Au2GeF8 (1-11) surface in P-1, from the bulk band edges
functional: ML-hybrid DFT (HSE06)
E_vac − E_VBM: 10.11 eV

K2BaSnTe4 in I-42m, (101) surface, from the bulk band edges
functional: ML-hybrid DFT (HSE06)
E_vac − E_VBM: 4.48 eV

MgScGaTiO6 (0001) surface in R3, from the bulk band edges
functional: ML-r²SCAN+U
E_vac − E_VBM: 6.32 eV

CdBe2Se3 in Cc, (010) surface, from the bulk band edges
functional: ML-hybrid DFT (HSE06)
E_vac − E_VBM: 6.23 eV

yttrium scandate (YScO3) in R-3, (0001)-oriented surface, from the bulk band edges
functional: ML-DFT (r2SCAN)
E_vac − E_VBM: 4.03 eV

Mg2ZrO4 (110) surface in P4_322, from the bulk band edges
functional: ML-DFT (r2SCAN)
E_vac − E_VBM: 6.34 eV

TaS4 (11-1) surface in C2/c, from the bulk band edges
functional: ML-r²SCAN+rVV10
E_vac − E_VBM: 4.69 eV

Ag2RhF5 (001) surface in Cmcm, from the bulk band edges
functional: ML-hybrid DFT (HSE06)
E_vac − E_VBM: 7.82 eV

C10H18CdO9 (100) surface in C2/c, from the bulk band edges
functional: ML-hybrid DFT (HSE06)
E_vac − E_VBM: 6.45 eV

MnMoF6 (-113) surface in P-1, from the bulk band edges
functional: ML-hybrid DFT (HSE06)
E_vac − E_VBM: 7.41 eV

NaScAs2O7 (001) surface in C2, from the bulk band edges
functional: ML-DFT (r2SCAN)
E_vac − E_VBM: 8.46 eV

FeC4N6 (110) surface in Pnnm, from the bulk band edges
functional: ML-hybrid DFT (HSE06)
E_vac − E_VBM: 7.39 eV

tuite (TCP), (02-21)-oriented surface, from the bulk band edges
functional: ML-DFT (r2SCAN)
E_vac − E_VBM: 7.10 eV

Na2CaHfSe4 (100) surface in P2/m, from the bulk band edges
functional: ML-r²SCAN+rVV10
E_vac − E_VBM: 4.91 eV

CaIr2O4 (100) surface in Pnma, from the bulk band edges
functional: ML-hybrid DFT (HSE06)
E_vac − E_VBM: 3.29 eV

AlRhSnO6 (110) surface in P4_2nm, from the bulk band edges
functional: ML-hybrid DFT (HSE06)
E_vac − E_VBM: 7.88 eV

BiGaSb2O8 (310) surface in C2/c, from the bulk band edges
functional: ML-hybrid DFT (HSE06)
E_vac − E_VBM: 8.19 eV

CsK2LaBi2O6 (41-50) surface in P3, from the bulk band edges
functional: ML-DFT (r2SCAN)
E_vac − E_VBM: 4.17 eV

Ba7Hf(BO3)6 (11-2) surface in P2_1, from the bulk band edges
functional: ML-hybrid DFT (HSE06)
E_vac − E_VBM: 5.81 eV

Pa4NbCrO12 in P-1, (01-2) surface, from the bulk band edges
functional: ML-DFT (r2SCAN)
E_vac − E_VBM: 3.55 eV

Na5TeO4N (100) surface in Cmc2_1, from the bulk band edges
functional: ML-DFT (r2SCAN)
E_vac − E_VBM: 3.64 eV

Tl2HgGeS4 in Pmn21, (120) surface, from the bulk band edges
functional: ML-hybrid DFT (HSE06)
E_vac − E_VBM: 5.36 eV

Eu2GdMg2Ga4Br23 (102) surface in P2_1/c, from the bulk band edges
functional: ML-r²SCAN+rVV10
E_vac − E_VBM: 5.18 eV

Ra2SnF8 in C2/m, (110) surface, from the bulk band edges
functional: ML-hybrid DFT (HSE06)
E_vac − E_VBM: 8.53 eV